We used a machine-learned model to estimate what the named method would give for every value below; these are not calculations or measurements. Some random noise has been added.

The entry for a vacancy whose nearest neighbours include two C and one P in diamond cubic elemental silicon (Fd$\bar{3}$m, #227) records the estimated HSE06 hybrid DFT total neutral-cluster binding energy as 2.3 eV.
For the defect in elemental silicon made by adding H at an interstitial site to the In3V complex, we find the estimated HSE06 hybrid DFT attachment energy (one extra neutral interstitial joining a neutral cluster, positive if bound) to be 2.1 eV.
In the estimated HSE06 hybrid DFT description of the Nb_Ge–Zr_Ge pair in α-germanium, the Eb (positive = bound) for neutral defects is about 2.10 eV.
The table lists the estimated HSE06 hybrid DFT binding energy (positive if they attract) (between neutral defects) for the (Au_Ge + Pd_Ge) complex in zincblende GeSi (F-43m, No. 216, an ordered alloy) as about 0.7 eV.
Estimated HSE06 hybrid DFT predicts the total neutral-cluster binding energy for a cluster of one In and three Te substituted next to a vacancy in diamond cubic Si (Fd-3m) to be 9.56 eV.
System: the Au(Si)-Ta(Si) complex in silicon; functional: estimated HSE06 hybrid DFT; pair binding energy (neutral defects, positive if bound): 1.5 eV.
